- N22H32S4 (space group P-1): ML-r2SCAN+rVV10 shifted to the HSE06 gap direct absorption onset at α = 1 μm⁻¹ 4.80 eV
- B2 BaSe: ML-r2SCAN shifted to the HSE06 gap + spin-orbit coupling direct absorption onset at α = 1 μm⁻¹ 2.09 eV
- RbKCdTe2 (space group I-4m2): ML-r2SCAN+rVV10 shifted to the HSE06 gap direct absorption onset at α = 1 μm⁻¹ 2.06 eV
- Li2MnW2O8 (space group P-1): ML-r2SCAN+U shifted to the HSE06 gap direct absorption onset at α = 1 μm⁻¹ 3.64 eV
- B18H16S2 (space group P21/c): ML-r2SCAN+rVV10 shifted to the HSE06 gap direct absorption onset at α = 1 μm⁻¹ 5.12 eV
- KTiVF6 (space group C2/c): ML-r2SCAN+U shifted to the HSE06 gap direct absorption onset at α = 1 μm⁻¹ 2.92 eV
- CaMnF4 (space group I4/mcm): ML-r2SCAN+U shifted to the HSE06 gap direct absorption onset at α = 1 μm⁻¹ 6.92 eV
- Y3In5O12 (space group Ia-3d): ML-r2SCAN shifted to the HSE06 gap + spin-orbit coupling direct absorption onset at α = 1 μm⁻¹ 3.56 eV
- Fr3La(AsO4)2 (space group P-3m1): ML-r2SCAN shifted to the HSE06 gap direct absorption onset at α = 1 μm⁻¹ 6.07 eV
- C10H9Br2Se3O5 (space group P-1): ML-r2SCAN+rVV10 shifted to the HSE06 gap direct absorption onset at α = 1 μm⁻¹ 1.32 eV
- KLiZnP2O7 (space group P2_1/c): ML-r2SCAN shifted to the HSE06 gap direct absorption onset at α = 1 μm⁻¹ 7.24 eV
- NaLi2Sc2AgF10 (space group P2_1): ML-r2SCAN shifted to the HSE06 gap direct absorption onset at α = 1 μm⁻¹ 6.37 eV